Estimated by a model fitted to DFT

Compound; Symmetry; Case; Functional; Migration barrier [eV]
ZnO; P63mc; Cu migration by the vacancy mechanism, wurtzite, on Zn's site, paired with a vacancy of Zn, charge -3; ML-r2SCAN; 1.14
silver; -; P–vacancy pair moving on the Ag sublattice; estimated r2SCAN; 0.74
La2O3; P-3m1; C migration by the vacancy mechanism, hexagonal, on La's site, paired with a vacancy of La, charge -2; ML-predicted HSE06; 2.07
zircon-type hafnium silicate; -; diffusion of interstitial Sc, +1 charge state; ML-r2SCAN; 0.3
ordered ferroelectric HZO; -; diffusion of interstitial P, +1 charge state; ML-predicted r2SCAN; 1.35
silicon; -; Pt–vacancy pair moving on the Si sublattice, -2 charge state; ML-estimated r2SCAN; 1.59
rock salt titanium carbide; -; S–vacancy pair moving on the Ti sublattice; surrogate r2SCAN; 4.84
BN; F-43m; I migration by the interstitial mechanism, zinc-blende, charge -1; ML-predicted r2SCAN; 2.49
CdTe; F-43m; Zr migration by the interstitial mechanism, zinc-blende, charge +4; ML-r2SCAN; 1.45
gallium nitride; -; diffusion of interstitial Cu, +2 charge state; ML-predicted HSE06; 0.85
WSe2; P63/mmc; Ti migration by the interstitial mechanism, bulk 2H, charge +2; ML-predicted r2SCAN; 1.56
InGaAs2; P-4m2; Pd migration by the interstitial mechanism, ordered zinc-blende, charge +1; ML-predicted r2SCAN; 0.29
rock salt zirconium nitride; -; K–vacancy pair moving on the Zr sublattice; surrogate r2SCAN; 3.7
rutile tin dioxide; -; Mn–vacancy pair moving on the Sn sublattice, -1 charge state; estimated r2SCAN; 3.17
bixbyite yttrium oxide; -; diffusion of interstitial Ge, +2 charge state; ML-estimated r2SCAN; 1.56
polar orthorhombic hafnium oxide; -; diffusion of interstitial Ti, +1 charge state; ML-estimated r2SCAN; 2.47